compound, space group, theory, result
Na5Y4Hf4O16F, I-4, ML-r2SCAN meta-GGA, high-frequency relative permittivity 3.6
Ga2GeMo2O11, R3, ML-r2SCAN meta-GGA, electronic contribution to the dielectric constant from r2SCAN 3.3